crystal & symmetry & functional & electrical resistivity at 300 K [μΩ·cm] \\
\hline
Cu-Co-In compound CuCoIn$_{2}$ & Fm$\bar{3}$m & ML-DFT (r2SCAN) & 11.8 \\
niobium indium carbide Nb$_{3}$InC$_{2}$ & P6$_{3}$/mmc & ML-DFT (r2SCAN) & 48 \\
Y-Sc-Al-Fe compound YScAl$_{4}$Fe$_{2}$ & Pnma & ML-DFT (r2SCAN) & 91 \\
vanadium molybdenum oxide V$_{3}$MoO$_{4}$ & Fmm2 & ML-DFT (r2SCAN) & 33.8 \\